Estimated by a model fitted to DFT

According to ML-estimated hybrid DFT (HSE06), the S_O-Ga_La complex in hexagonal La2O3 has an E_b for Ga_La (q = 0) + S_O (q = +8) ⇌ (Ga_La–S_O) (q = +8) (positive means attraction) of 1.71 eV.

According to ML-predicted hybrid DFT (HSE06), the Cd_Hf-As_O complex in monoclinic HfO2 has an E_b for As_O (q = +3) + Cd_Hf (q = -2) ⇌ (As_O–Cd_Hf) (q = +1) (positive means attraction) of 2.7 eV.

According to surrogate DFT (r2SCAN), K diffusing interstitially in BN (space group F-43m, #216) (zinc-blende, q = +1) has a migration barrier of 1.85 eV.

At the estimated hybrid DFT (HSE06) level, the Ge_C-Ga_C complex in diamond (C) shows an E_b for neutral pair from neutral constituents (positive means attraction) of -0.82 eV.

At the ML-estimated hybrid DFT (HSE06) level, the Se_As-Ni_Ga complex in zinc-blende AsGa (space group F-43m, #216) shows an E_b for neutral pair from neutral constituents (positive means attraction) of 1.64 eV.

At the estimated hybrid DFT (HSE06) level, As on O's site next to Fe on Ce's site in ceria (CeO2) (space group Fm-3m) shows an E_b for As_O (q = -1) + Fe_Ce (q = -1) ⇌ (As_O–Fe_Ce) (q = -2) (positive means attraction) of 1.32 eV.

At the surrogate hybrid DFT (HSE06) level, the Sn_Mo-Ba_Mo complex in 2H-MoS2 (remark: shallow levels aren't counted) shows a charge-state transition level (0/−1) referenced to the VBM of 0.3 eV.

According to ML-predicted hybrid DFT (HSE06), the Ni_i-Vac_Se complex in 2H-Se2W (remark: shallow levels aren't counted) has a charge-state transition level (+1/0) referenced to the VBM of 0.36 eV.

At the ML-estimated hybrid DFT (HSE06) level, the Cr_i-P_Si complex in diamond cubic Si (space group Fd-3m, #227) shows an E_b for P_Si (q = +1) + Cr_i (q = 0) ⇌ (P_Si–Cr_i) (q = +1) (positive means attraction) of 0.13 eV.

According to ML-estimated hybrid DFT (HSE06), the S_O-Ca_In complex in bixbyite In2O3 (remark: shallow levels aren't counted) has a charge-state transition level (+1/−1) referenced to the VBM of 2.1 eV.

At the surrogate hybrid DFT (HSE06) level, C migration by the vacancy mechanism in ZrO2 (space group P42/nmc) (tetragonal, on O's site, paired with a vacancy of O, charge 0) shows a migration barrier of 1.49 eV.

At the ML-hybrid DFT (HSE06) level, the Be_i-Al_Si complex in zinc-blende GeSi (space group F-43m, #216) (alloy in an ordered configuration) shows an E_b for E_F at the VBM (positive means attraction) of 0.88 eV.

At the ML-estimated hybrid DFT (HSE06) level, Nb on Ga's site next to Ti on Ga's site in zinc-blende GaP (space group F-43m) (remark: shallow levels aren't counted) shows a charge-state transition level (+2/+1) under the CBM of 1.67 eV.

At the ML-predicted hybrid DFT (HSE06) level, the Ni_i-C_i complex in 4H-CSi shows an E_b for E_F at midgap (positive means attraction) of 1.6 eV.

At the ML-estimated hybrid DFT (HSE06) level, the K_i-Sc_Mg complex in MgO (magnesium oxide) (space group Fm-3m, #225) shows an E_b for neutral pair from neutral constituents (positive means attraction) of 0.52 eV.

According to ML-predicted hybrid DFT (HSE06), the Vac_O-Sb_Ti complex in anatase O2Ti has an E_b for Sb_Ti (q = +1) + Vac_O (q = +2) + 2 e⁻ ⇌ (Sb_Ti–Vac_O) (q = +1) (positive means attraction) of 0.04 eV.